Predictions of a model fitted to DFT for real and hypothetical materials (not simulated directly).

Q: What does ML-r2SCAN+rVV10 give for amorphous As13Sb7Te54Se26 (remark: a learned potential made the glass)?
A: The per-atom formation energy is 0.05 eV atom⁻¹.

Task: estimate the ML-r2SCAN+rVV10 result for Cd1 Mg3 Sb4 Sc4 Te4 [P4/mmm, #123].
Answer: G-modulus 34.5 GPa

Task: estimate the ML-HSE06 hybrid DFT result for La10 Sn3 Te3 [P6̄2m, #189].
Answer: predicted E_gap 0.00 eV

Task: estimate the ML-r2SCAN meta-GGA result for a (101)-oriented surface of Fr1 O3 [P2₁, #4].
Answer: VBM depth below vacuum 4.52 eV

Q: What does ML-HSE06 hybrid DFT give for a (100)-oriented surface of As1 P1 Pt1 [P2₁3, #198] (from the bulk band edges)?
A: The VBM depth below vacuum is 5.73 eV.

Task: estimate the ML-r2SCAN+U result for the (10-14) surface of ZnPtF6 [R-3].
Answer: surface formation energy 0.68 J/m²

Q: What does ML-RPBE give for the (110) surface of LaV2W2O12 [Im-3m]?
A: The DFT-RPBE adsorption energy E_ads of N is 1.07 eV.

Task: estimate the ML-r2SCAN+rVV10 result for Ge1 S1 Se1 Sr1 [Imm2, #44].
Answer: predicted E_gap 0.58 eV

Task: estimate the ML-HSE06 hybrid DFT result for a (001)-oriented surface of Ag3 Nb1 O4 [C2/c, #15] (from the bulk band edges).
Answer: VBM depth below vacuum 6.17 eV

Q: What does ML-HSE06 + spin-orbit coupling give for In0.625Al0.375As0.8125P0.1875/In0.5625Al0.4375As on InP(001) (remark: this method failed a lab check)?
A: The valence band offset Ev(In₀.₆₂₅Al₀.₃₇₅As₀.₈₁₂₅P₀.₁₈₇₅) − Ev(In₀.₅₆₂₅Al₀.₄₃₇₅As) is -0.03 eV.

Q: What does ML-HSE06 + spin-orbit coupling give for Zn0.3125Cd0.6875Se/In0.5Al0.5P on GaAs(001) (remark: this method failed a lab check)?
A: The conduction band offset Ec(In₀.₅Al₀.₅P) − Ec(Zn₀.₃₁₂₅Cd₀.₆₈₇₅Se) is 0.68 eV.

Q: What does ML-r2SCAN meta-GGA give for a (001)-oriented surface of As1 Sr1 [Immm, #71]?
A: The surface formation energy is 0.53 J/m².

Q: What does ML-r2SCAN+rVV10 with HSE06 band edges give for a substitutional Dy impurity at the Ca site (Dy_Ca) in Ag1 Ca1 Sb1 Te3 [P2₁/m, #11] (growth conditions most conducive to defect formation) (remark: further charges may be stable)?
A: The E_form (EF at midgap) is 0.39 eV.

Q: What does ML-r2SCAN meta-GGA give for C2 K1 O6 Tb1 [Pmn2₁, #31]?
A: The mh* is 3.5 m₀.

Q: What does ML-r2SCAN meta-GGA give for WRh3 on Ga2AsSb(001)?
A: The interfacial energy σ is 0.44 J/m².

Task: estimate the ML-r2SCAN+U, with HSE06's ε∞ result for Ir1 O8 Ta1 Ti2 [P1, #1].
Answer: total (electronic + ionic) dielectric constant 36.0

Task: estimate the ML-r2SCAN on a learned potential's paths result for Si diffusion via vacancies in Ce1 Sc3 Si2 [P3̄m1, #164] (path: the easiest).
Answer: migration energy barrier 1.96 eV

Q: What does ML-PBEsol + spin-orbit coupling give for Ta1 V1 [Pm3̄m, #221]?
A: The room-temperature resistivity is 33.9 μΩ cm.

Q: What does ML-HSE06 hybrid DFT give for Ru on Ga's site in SrGa2O4 [P21/c] (remark: further charges may be stable)?
A: The (0/+1) charge transition level above the VBM is 3.10 eV.

Q: What does ML-HSE06 + spin-orbit coupling give for In0.6875Al0.125Ga0.1875P/In0.5625Ga0.4375As0.9375P0.0625 on InP(001) (remark: this method failed a lab check)?
A: The valence band offset Ev(In₀.₆₈₇₅Al₀.₁₂₅Ga₀.₁₈₇₅P) − Ev(In₀.₅₆₂₅Ga₀.₄₃₇₅As₀.₉₃₇₅P₀.₀₆₂₅) is -0.38 eV.

Task: estimate the ML-r2SCAN+U result for Ga1 Mo3 Na1 O8 [P6₃mc, #186].
Answer: G-modulus 76 GPa

Q: What does ML-r2SCAN+rVV10 with HSE06 band edges give for P63/mcm Y5Si3(10-10) on P6322 BaAl2O4(0001) (remark: this method failed a lab check)?
A: The electron Schottky barrier is 0.69 eV.

Q: What does ML-r2SCAN+rVV10 give for O3 Ra1 Te1 [P2₁/m, #11]?
A: The predicted E_gap is 3.10 eV.

Q: What does ML-r2SCAN+rVV10 give for a (101̄)-oriented surface of Ba5 Mg2 Se9 Zn2 [C2, #5]?
A: The VBM depth below vacuum is 4.66 eV.